Q: What does ML-r²SCAN give for Th$_3$N$_4$ [C2/m] (remark: without LO-TO splitting)?
A: The maximum zone-center phonon frequency (no LO-TO splitting) is 624 cm-1.

Q: What does ML-r2SCAN+U give for BaSrSiO$_4$ [P-3m1] (remark: without LO-TO splitting)?
A: The maximum zone-center phonon frequency (no LO-TO splitting) is 963 cm-1.

Q: What does ML-r²SCAN give for AgZnIrF$_6$ [P-31c] (remark: without LO-TO splitting)?
A: The maximum zone-center phonon frequency (no LO-TO splitting) is 532 cm-1.

Q: What does ML-PBEsol+U give for MnSnSi$_2$O$_6$ [C2/c] (remark: without LO-TO splitting)?
A: The maximum zone-center phonon frequency (no LO-TO splitting) is 1044 cm-1.

Task: estimate the ML-r2SCANh result for Mg9Ga2BN9 [Cc] (remark: without LO-TO splitting).
Answer: maximum zone-center phonon frequency (no LO-TO splitting) 944 cm-1

Task: estimate the ML-r²SCAN result for Rb$_2$MoW$_2$O$_{10}$ [C2/c] (remark: without LO-TO splitting).
Answer: maximum zone-center phonon frequency (no LO-TO splitting) 984 cm-1

Task: estimate the ML-r²SCAN result for Gd$_2$W$_2$S$_4$BrClO$_4$ [P-1] (remark: without LO-TO splitting).
Answer: maximum zone-center phonon frequency (no LO-TO splitting) 871 cm-1

Q: What does ML-r2SCAN+rVV10 give for Rb$_2$SiSb$_2$ [Ibam] (remark: without LO-TO splitting)?
A: The maximum zone-center phonon frequency (no LO-TO splitting) is 363 cm-1.

Q: What does ML-r²SCAN give for BeAl$_2$GeN$_4$ [I-4] (remark: without LO-TO splitting)?
A: The maximum zone-center phonon frequency (no LO-TO splitting) is 805 cm-1.

Task: estimate the ML-r²SCAN result for MgGa$_6$Al$_5$Nb$_3$O$_{24}$ [Cm] (remark: without LO-TO splitting).
Answer: maximum zone-center phonon frequency (no LO-TO splitting) 850 cm-1

Task: estimate the ML-r²SCAN result for LiMg2Al(CN2)4 [C2/c] (remark: without LO-TO splitting).
Answer: maximum zone-center phonon frequency (no LO-TO splitting) 2353 cm-1

Task: estimate the ML-r2SCAN+U result for La$_2$MnFeO$_6$ [C2/m] (remark: without LO-TO splitting).
Answer: maximum zone-center phonon frequency (no LO-TO splitting) 655 cm-1

Task: estimate the ML-r2SCAN+U result for Mg2NbVO6 [R3] (remark: without LO-TO splitting).
Answer: maximum zone-center phonon frequency (no LO-TO splitting) 761 cm-1

Q: What does ML-r²SCAN give for HfTa$_2$O$_7$ [Ima2] (remark: without LO-TO splitting)?
A: The maximum zone-center phonon frequency (no LO-TO splitting) is 927 cm-1.

Q: What does ML-r2SCAN+U give for Sr3Cr2SbO6 [P4/mmm] (remark: without LO-TO splitting)?
A: The maximum zone-center phonon frequency (no LO-TO splitting) is 674 cm-1.

Q: What does ML-r2SCAN+U give for Y3VO7 [Cmcm] (remark: without LO-TO splitting)?
A: The maximum zone-center phonon frequency (no LO-TO splitting) is 814 cm-1.